Learned estimates of DFT results for materials that may not exist (not first-principles results)

With ML-r²SCAN, we obtain for Mg4Ta2O9 [P-3c1] a static k value of 12.1.
Calculations on the BaSi/GaN (000-1) contact with ML-r²SCAN yield an interface energy per unit area of 0.91 J/m^2.
With ML-r2SCAN with HSE06 band edges, we obtain for a chlorine substitutional on sulfur in TlAlGeS3 [No. 11] (remark: further charges may be stable) a (+/0) CTL above the VBM of 1.01 eV.
With ML-HSE06, we obtain for PrRuP2O8 [No. 82] (remark: 4f levels left out) a predicted VBM–CBM gap of 2.29 eV.
Calculations on Ni73Ti18Zr9 amorphous alloy with ML-r²SCAN (remark: a learned potential made the glass) yield an energy of formation of -0.28 eV atom⁻¹.
With ML-r2SCAN+rVV10, we obtain for double-layer HgGaSe3 (remark: this method failed a lab check) an ideal work of separation of 0.311 J/m^2.
With ML-HSE06, we obtain for the (001) surface of Y2O2Te [I4/mmm] (from the bulk band edges) an ionization energy of 6.45 eV.
Calculations on a-SnZnSiOxNy (Sn:Zn:Si = 72:25:3, O:N = 60:40) with ML-r²SCAN (remark: a learned potential made the glass) yield a static relative permittivity εr of 18.8.
Calculations on a Ta2CoNi(102) slab [No. 139] with ML-PBEsol yield a specific surface energy of 2.77 J/m^2.
With ML-HSE06+SOC, we obtain for the ZnSe1−xTex (x = 0.25)/AlAs1−xPx (x = 0.75) interface (substrate: GaAs(110)) (remark: this method failed a lab check) a ΔEc (second layer relative to the first layer) of -0.17 eV.
With ML-r2SCAN+rVV10 with HSE06 band edges, we obtain for the X1-La2SiO5 (100)/cubic Ba2MgWO6 (100) interface a ΔEv (film relative to the substrate) of 0.03 eV.
With ML-RPBE, we obtain for a Ni2B2As3Pd10(001) slab [No. 59] an energy of hydrogen adsorption with the revised Perdew–Burke–Ernzerhof (RPBE) functional of -0.15 eV.